Estimated by a model fitted to DFT

| crystal | theory | remark | work of separation [J/m²] |
|---|---|---|---|
| fcc Cu(111)/orthorhombic YCuS₂(001) | ML-r2SCAN+rVV10 | this method failed a lab check: work of separation | 0.9 |
| I4/mcm Co2B(110) on C2/m Nb6C5(110) | ML-r2SCAN+rVV10 | - | 4.4 |
| Ta-terminated TaN(0001) (tungsten carbide type) with a CuPd(110) overlayer | ML-r2SCAN+rVV10 | this method has passed no lab check, and failed one on pairs that react | 5 |
| tetragonal TiAl₃(101)/tetragonal CaHCl(001) | ML-r2SCAN+rVV10 | this method failed a lab check: work of separation | 0.3 |
| CsCl-type YbPd(111)/cubic LaZn(111) | ML-r2SCAN+rVV10 | - | 3 |
| C2/m Sb2AsS2(20-1) on Pm-3m RbAu(110) | ML-r2SCAN+rVV10 | - | 0.7 |
| cubic NiMnSb(111)/Mn5Si3-type Y₅Si₃(0001) | ML-r2SCAN+rVV10 | - | 2.5 |
| Pm-3n Nb3Sn(110) on Im-3m Na(111) | ML-r2SCAN+rVV10 | - | 1.2 |
| Fm-3m Th(111) on Pm-3m NiAl(110) | ML-r2SCAN+rVV10 | - | 2.8 |
| CuPd(110) on TiB(210) (FeB structure) | ML-r2SCAN+rVV10 | this method has passed no lab check, and failed one on pairs that react | 4.1 |
| Pm-3m Pd3Sn(111) on Fm-3m Au(100) | ML-r2SCAN+rVV10 | - | 2.6 |
| antifluorite-structured Li₂O(110) with an Al(111) overlayer | ML-r2SCAN+rVV10 | this method failed a lab check: a work of adhesion's change between two substrates | 1.4 |
| orthorhombic GeS(100)/rhombohedral RbTmO₂(0001) | ML-r2SCAN+rVV10 | - | 0.3 |
| orthorhombic Ba₂ZnBi₂(010)/orthorhombic CaSO₄(010) | ML-r2SCAN+rVV10 | - | 0.6 |
| R-3m Sb(0001) on Fm-3m MgSe(100) | ML-r2SCAN+rVV10 | this method failed a lab check: work of separation | 0.4 |
| antifluorite Rh₂P(110)/cubic InSb(100) | ML-r2SCAN+rVV10 | this method failed a lab check: work of separation | 1.7 |
| cubic TiRu(100)/cubic LuPd(110) | ML-r2SCAN+rVV10 | - | 3.7 |
| orthorhombic CrB(010)/tetragonal BaS₃(100) | ML-r2SCAN+rVV10 | this method failed a lab check: work of separation | 2.8 |
| Pt3Sn(111) on B-ended TiB2(0001) (aluminium diboride structure) | ML-r2SCAN+rVV10 | this method has passed no lab check, and failed one on pairs that react | 3.4 |
| P21/m Zn3Mo2O9(101) on I222 Ag2BaSnS4(001) | ML-r2SCAN+rVV10 | - | 0.6 |
| B-type pentoxide-structured Ta₂O₅(111) with a Bi(0001) overlayer | ML-r2SCAN+rVV10 | this method failed a lab check: a work of adhesion's change between two substrates | 0.3 |
| hexagonal WC(112̄0)/trigonal Ti₆O(0001) | ML-r2SCAN+rVV10 | - | 6.3 |
| hexagonal WC(101̄0)/cubic InP(111)A | ML-r2SCAN+rVV10 | this method failed a lab check: work of separation | 2 |
| monoclinic tungsten trioxide-structured WO₃(1̄01) with a Pt(111) overlayer | ML-r2SCAN+rVV10 | this method failed a lab check: a work of adhesion's change between two substrates | 0.5 |
| monoclinic TaSb₂(101̄)/tetragonal TiAl₃(101) | ML-r2SCAN+rVV10 | - | 2.3 |
| cubic BaO(100)/zinc-blende BeTe(100) | ML-r2SCAN+rVV10 | - | 1.7 |
| I-42m Cu2CdGeTe4(001) on Fm-3m CaTe(100) | ML-r2SCAN+rVV10 | - | 0.6 |
| Immm V3B4(001) on Pm-3m ThTe(110) | ML-r2SCAN+rVV10 | - | 2.7 |
| CrB-type NiB(111)/α-Ga(100) | ML-r2SCAN+rVV10 | - | 1.7 |
| hexagonal Hf₂S(0001)/cubic RhSi(111) | ML-r2SCAN+rVV10 | - | 5.1 |
| CsCl-type TmTl(110)/hexagonal GaN(112̄0) | ML-r2SCAN+rVV10 | this method failed a lab check: work of separation | 1.9 |
| cubic Ti₂C(111)/bcc V(100) | ML-r2SCAN+rVV10 | - | 4.8 |